Surrogate-model predictions for possibly hypothetical materials:

ML-HSE06 + SOC predicts that In0.3125Al0.6875N/ZnO on ZnO(0001) (remark: this method failed a lab check) has a VBM of In0.3125Al0.6875N relative to ZnO of -0.12 eV. an ML model of the study of a defect (r2SCAN, against HSE06's band edges) gives the Na interstitial (Na_{i}) in ordered In0.5Al0.5P (P-4m2, no. 115) (remark: further charges may be stable) a ΔHf of the defect at EF = E_VBM + Eg/2 in its most favorable growth limit of 1.26 eV. ML-HSE predicts that F2MgO6Se2 (P-3, no. 147) has an optical dielectric constant of 2.34. ML-r²SCAN gives Ag2TiO3 (silver titanium oxide) (P-1, no. 2) an optical dielectric constant of 6.34.